* Dy$_3$NSe$_3$ (space group Pca2$_1$, orthorhombic): ML-r²SCAN hole mass 0.92 m_e
* tetragonal RuRb2Cl5F (space group I4mm, no. 107): ML-r2SCAN+rVV10 hole mass 3.7 m_e
* RbBC$_7$ (space group Ama2, orthorhombic): ML-r²SCAN hole mass 0.37 m_e
* C$_{18}$H$_{15}$NO$_6$ (space group P$\bar{1}$, triclinic): ML-r2SCAN+rVV10 hole mass 9.5 m_e
* Sr$_2$CaGeSe$_4$ (space group P2/m, monoclinic): ML-r2SCAN+rVV10 hole mass 1.10 m_e
* Ag$_2$Co(SeO$_4$)$_2$·2H$_2$O (space group P$\bar{1}$, triclinic): ML-r2SCAN+U hole mass 9.3 m_e
* C4H6Ag2F6O7S2 (space group P-1): ML-r2SCAN+rVV10 hole mass 9.1 m_e
* Mg$_{10}$Ge$_{10}$Sb$_2$As$_{15}$N$_3$ (space group P$\bar{1}$, triclinic): ML-HSE06 with spin-orbit coupling where it matters, averaged at 300 K, over all directions mean hole mass in HSE06 0.44 mₑ
* ScIn$_7$O$_{12}$ (space group R3, rhombohedral): ML-r²SCAN hole mass 5.2 m_e
* La$_2$GeWO$_8$ (space group I$\bar{4}$, tetragonal): ML-r²SCAN hole mass 5.4 m_e
* C$_5$N$_5$S$_3$Cl (space group P2$_1$/c, monoclinic): ML-r2SCAN+rVV10 hole mass 6.8 m_e
* K$_4$CaBr$_6$ (space group R$\bar{3}$c, rhombohedral): ML-r²SCAN hole mass 6.8 m_e
* C$_{13}$H$_{21}$NO$_3$ (space group P2$_1$, monoclinic): ML-r2SCAN+rVV10 hole mass 12.7 m_e
* trigonal ZnYNaBr6 (space group P-31c, no. 163): ML-r2SCAN+rVV10 hole mass 3.05 m_e
* C$_{17}$H$_{15}$ClO$_3$Se (space group P$\bar{1}$, triclinic): ML-r2SCAN+rVV10 hole mass 9.1 m_e
* SbOF (space group P21): ML-r2SCAN+rVV10 hole mass 1.83 m_e